tetragonal Zr₂Pt₂GaBi (space group I4̄2d, No. 122), temperature: 300 | ML-r2SCAN | lattice contribution to the thermal conductivity at 300 K (directional average, single isotope per element, r2SCAN + BTE) 9.1 W/m·K
monoclinic Bi₄O₃(AsO₄)₂ (space group Cc, No. 9), temperature: 300 K | ML-r²SCAN+U | lattice thermal conductivity without isotope scattering 1.06 W/m·K
GaSiCN (space group Pmc21), at 300 K | ML-r2SCAN | lattice thermal conductivity without isotope scattering 167 W/m·K
trigonal Zn₃Mo₄W₂O₁₈ (space group P321, No. 150), temperature: 300 K | ML-r2SCAN | lattice thermal conductivity without isotope scattering 2.79 W/m·K
orthorhombic Cu₂SrO₃ (space group Pmmn, No. 59), temperature: 300 K | ML-r2SCAN | lattice thermal conductivity without isotope scattering 7.4 W/m·K
trigonal Ag₂MnTi₂S₆ (space group P3̄1m, No. 162), temperature: 300 K | ML-r2SCAN | lattice thermal conductivity without isotope scattering 0.98 W/m·K
orthorhombic Rb₅HoO₄ (space group Pmmn, No. 59) | ML-r2SCAN | lattice contribution to the thermal conductivity at 300 K (directional average, single isotope per element, r2SCAN + BTE) 1.17 W/m·K
monoclinic FeInGaO₄ (space group P2/m, No. 10), temperature: 300 K | ML-r²SCAN+U | lattice thermal conductivity without isotope scattering 12.9 W/m·K
rhombohedral AgWF₆ (space group R3̄, No. 148), temperature: 300 K | ML-r²SCAN+U | lattice thermal conductivity without isotope scattering 0.78 W/m·K
triclinic LiAg₄F₇ (space group P1, No. 1), temperature: 300 K | ML-r2SCAN | lattice thermal conductivity without isotope scattering 0.93 W/m·K
NbVO4 (space group C2/c), temperature: 300 | ML-r2SCAN | lattice contribution to the thermal conductivity at 300 K (directional average, single isotope per element, r2SCAN + BTE) 9.3 W/m·K
tetragonal Li₂MgSnS₄ (space group I4̄, No. 82), temperature: 300 | ML-r²SCAN+rVV10 | lattice contribution to the thermal conductivity at 300 K (directional average, single isotope per element, r2SCAN + BTE) 8.6 W/m·K
Lu3BiO6 (space group Ia-3) | ML-r2SCAN | lattice contribution to the thermal conductivity at 300 K (directional average, single isotope per element, r2SCAN + BTE) 3.9 W/m·K
MgTiB2O6 (space group C2/c), at 300 K | ML-r²SCAN+U | lattice thermal conductivity without isotope scattering 12.9 W/m·K
La7RuCl12 (space group R-3), at 300 K | ML-r²SCAN+rVV10 | lattice thermal conductivity without isotope scattering 1.10 W/m·K
KHg2AlTe4 (space group Cc), temperature: 300 | ML-r²SCAN+rVV10 | lattice contribution to the thermal conductivity at 300 K (directional average, single isotope per element, r2SCAN + BTE) 0.266 W/m·K
orthorhombic Ca₂CdTe₂S (space group Cmc2₁, No. 36), temperature: 300 K | ML-r²SCAN+rVV10 | lattice thermal conductivity without isotope scattering 1.40 W/m·K
Cs2KInF6 (space group Cm), temperature: 300 | ML-r2SCAN | lattice contribution to the thermal conductivity at 300 K (directional average, single isotope per element, r2SCAN + BTE) 0.65 W/m·K
monoclinic Zn₅In₂Te₈ (space group C2, No. 5), temperature: 300 | ML-r²SCAN+rVV10 | lattice contribution to the thermal conductivity at 300 K (directional average, single isotope per element, r2SCAN + BTE) 4.8 W/m·K
orthorhombic Mn₂CrS₃ (space group Ibam, No. 72), temperature: 300 K | ML-r2SCAN | lattice thermal conductivity without isotope scattering 5.8 W/m·K
Fe2BP3O12 (space group P63/m), at 300 K | ML-r²SCAN+U | lattice thermal conductivity without isotope scattering 5.2 W/m·K
SrCaO2 (space group R-3m), at 300 K | ML-r2SCAN | lattice thermal conductivity without isotope scattering 8.8 W/m·K
Cs10O3Br4 (space group I4/mmm) | ML-r2SCAN | lattice contribution to the thermal conductivity at 300 K (directional average, single isotope per element, r2SCAN + BTE) 0.39 W/m·K
monoclinic ordered SrTe₀.₂₅S₀.₇₅ (space group C2/m, No. 12) | ML-r²SCAN+rVV10 | lattice contribution to the thermal conductivity at 300 K (directional average, single isotope per element, r2SCAN + BTE) 4.9 W/m·K
Li2CuVSe2S2 (space group Cmm2), temperature: 300 | ML-r2SCAN | lattice contribution to the thermal conductivity at 300 K (directional average, single isotope per element, r2SCAN + BTE) 4.7 W/m·K
rhombohedral Ra₃CdZn₂W₂O₁₂ (space group R3m, No. 160) | ML-r2SCAN | lattice contribution to the thermal conductivity at 300 K (directional average, single isotope per element, r2SCAN + BTE) 2.18 W/m·K
monoclinic FrRbO₂ (space group C2/c, No. 15), temperature: 300 K | ML-r²SCAN+rVV10 | lattice thermal conductivity without isotope scattering 1.15 W/m·K
AlTa7O19 (space group P1), temperature: 300 | ML-r2SCAN | lattice contribution to the thermal conductivity at 300 K (directional average, single isotope per element, r2SCAN + BTE) 4.0 W/m·K
Al8SiS14 (space group Pmc21) | ML-r2SCAN | lattice contribution to the thermal conductivity at 300 K (directional average, single isotope per element, r2SCAN + BTE) 6.3 W/m·K
Cs2AlIn4Ag3S10 (space group Pmc21) | ML-r2SCAN | lattice contribution to the thermal conductivity at 300 K (directional average, single isotope per element, r2SCAN + BTE) 0.48 W/m·K
Rb2ZnCl4 (space group I4/mmm), at 300 K | ML-r2SCAN | lattice thermal conductivity without isotope scattering 0.96 W/m·K
cubic Mg₇Sc₂Al₃Ag₃Se₁₆ (space group Fd3̄m, No. 227), temperature: 300 K | ML-r2SCAN | lattice thermal conductivity without isotope scattering 1.42 W/m·K